# Learned estimates of DFT results for real and hypothetical materials (not simulated directly)

With ML-r²SCAN, we obtain for Th₂NbIn in Fm3̄m an estimated band gap of 0.00 eV.

Calculations on Er5Si3 on ZnO(000-1) with ML-r2SCAN with HSE06 band edges (remark: this method failed a lab check; 4f levels left out) yield an electron barrier of -0.13 eV.

Calculations on amorphous Si56Ca34Ni10 oxide with ML-r2SCAN with HSE06's shift (remark: a learned potential made the glass; this method failed a lab check) yield an estimated Tauc gap of 5.39 eV.

With an ML model of a dielectric-dependent hybrid with spin–orbit coupling, we obtain for β-Al1.25In0.25Ga0.5O3/β-Al0.5Ga1.5O3 on β-Al0.75In0.5Ga0.75O3(001) (remark: this method failed a lab check) an electron barrier from the first layer into the second of -0.30 eV.

Calculations on amorphous Si₀.₅₄Te₀.₄₆Ox with ML-r2SCAN with HSE06's shift (remark: a learned potential made the glass; this method failed a lab check) yield an estimated Tauc gap of 3.85 eV.

Calculations on Ni₀.₆₅Nb₀.₂₂Si₀.₁₃ glass with ML-r²SCAN (remark: a learned potential made the glass; the modulus is about 15% above a fully relaxed glass's) yield a Young's modulus of 146 GPa.

With ML-r2SCAN+rVV10, we obtain for a dilute Nb solute in Bi in C2/m a heat of solution from its element of 2.03 eV.

With ML-r²SCAN, we obtain for a (111)-oriented surface of RaSrGaNbO₆ in F4̄3m a surface energy of 1.34 J/m².

Calculations on amorphous Si₀.₄La₀.₂₈Al₀.₂₅Y₀.₀₇O₁.₇ with ML-HSE06 (remark: a learned potential made the glass) yield an estimated gap with tail states of 5.67 eV.

With ML-r2SCAN+rVV10, we obtain for Cu(111) on a ZnAl₂O₄(001) substrate (remark: this method failed a lab check) a work of separation of 0.87 J/m².

Calculations on Ge₃SbTe₂ in Pnma with ML-r2SCAN+rVV10 yield a shear modulus of 20.2 GPa.

Calculations on Ti incorporated on the Y sublattice (TiY) in YSeF (yttrium fluoroselenide) in P2₁/m with ML-HSE06 (remark: further charges may be stable) yield a transition level above valence band (+1/0) of 0.99 eV.